Estimates, from a fitted model

For each compound: ML-estimated lattice constant a [Å]; ML-estimated thermal conductivity k [W m⁻¹ K⁻¹]
tetragonal Ce₂N₁₂La [P4/nbm] = 7.41 3.50
LaTi4N3 [P63/mmc] = 3.746 13.8
tetragonal Na₃MoClSe₄ [P4/nmm] = 8.54 0.91
rhombohedral Er₆Mo₂H₄Se₄Cl₅ [R3̄] = 5.644 2.33
ErCu5.2Ga6.8 [I4/mmm] = 8.41 31.6
CuAlRe [P63/mmc] = 3.649 23.5
tetragonal SrRh₄In₂Ge₄ [I4̄2m] = 6.76 4.65
rhombohedral SnSb₀.₂₄Bi₁.₇₆Te₄ [R3̄m] = 4.317 0.66
tetragonal Ba₄Mn₃Cl₂O₈ [I4/mmm] = 4.972 2.03
tetragonal Ru₂Si₂Yb [I4/mmm] = 4.112 17.5
Te2NiGa6 [P-62m] = 7.14 19.4
rhombohedral Tm₀.₂Yb₀.₈I₃ [R3̄] = 9.20 0.67
hexagonal ZrIrGa [P6̄2c] = 7.32 6.9
tetragonal La₂HoClO₄ [P4/mmm] = 3.946 2.86
hexagonal YNi₂.₈₅Ga₂.₁₅ [P6/mmm] = 5.564 29.0
cubic AlBaAs [F4̄3m] = 4.797 1.82
hexagonal AlMnGa₀.₀₆Pt₀.₉₄ [P6₃/mmc] = 4.449 18.5
cubic Sn₀.₂S₀.₈C [Fm3̄m] = 10.05 4.18
tetragonal KAg₅Te₃ [P4₂/mnm] = 12.77 0.206
Rb2SiAs6O18 [R-3] = 8.70 2.92
Zn0.83Rh0.17 [Fm-3m] = 8.31 28.1
stannite Cu₂FeSnTe₄ = 6.002 2.64
cubic LiNi₂Ru [Fm3̄m] = 4.348 45.6
tetragonal Ba₀.₀₄NiO₆Sr₁.₉₆W [I4/m] = 5.515 2.96